{"formula": "Mg₃Fe₃Al₂", "sg": "P6₃/mcm", "xc": "ML-r²SCAN", "single-crystal elastic constant C11 [GPa]": 166}
{"formula": "CuPt₄S₈", "sg": "F4̄3m", "xc": "ML-r²SCAN", "single-crystal elastic constant C11 [GPa]": 126}
{"formula": "Ni₂Au₃Al₄Sn", "sg": "P4̄m2", "xc": "ML-r²SCAN", "single-crystal elastic constant C11 [GPa]": 179}
{"formula": "LaRuGa", "sg": "I4/mmm", "xc": "ML-r²SCAN", "single-crystal elastic constant C11 [GPa]": 133}
{"formula": "TiNbNiCu", "sg": "P63/mmc", "xc": "ML-r²SCAN", "single-crystal elastic constant C11 [GPa]": 273}
{"formula": "Mn₂La₃(LaCu)₂", "sg": "C2/m", "xc": "ML-r²SCAN+U+rVV10", "single-crystal elastic constant C11 [GPa]": 53}
{"formula": "Ag2TeAl4", "sg": "R-3m", "xc": "ML-r²SCAN", "single-crystal elastic constant C11 [GPa]": 109}
{"formula": "PdIr₃Al₂", "sg": "P4/mmm", "xc": "ML-r²SCAN", "single-crystal elastic constant C11 [GPa]": 400}
{"formula": "CaCoGa₆", "sg": "P4/mmm", "xc": "ML-r²SCAN", "single-crystal elastic constant C11 [GPa]": 129}
{"formula": "YRhInSn", "sg": "Pmmm", "xc": "ML-r²SCAN", "single-crystal elastic constant C11 [GPa]": 147}
{"formula": "Ba₂NiAu", "sg": "R3m", "xc": "ML-r²SCAN+rVV10", "single-crystal elastic constant C11 [GPa]": 49}
{"formula": "MnScInTe₃", "sg": "Cmcm", "xc": "ML-r²SCAN+rVV10", "single-crystal elastic constant C11 [GPa]": 56}
{"formula": "FrKZn₈B₆O₁₈", "sg": "P2₁/m", "xc": "ML-r²SCAN", "single-crystal elastic constant C11 [GPa]": 97}
{"formula": "BaSi", "sg": "Cmcm", "xc": "ML-r²SCAN", "single-crystal elastic constant C11 [GPa]": 71}
{"formula": "Ca3CuGa2", "sg": "P4/mmm", "xc": "ML-r²SCAN", "single-crystal elastic constant C11 [GPa]": 66}
{"formula": "TaTi2Mn3Ge5", "sg": "R3m", "xc": "ML-r²SCAN", "single-crystal elastic constant C11 [GPa]": 235}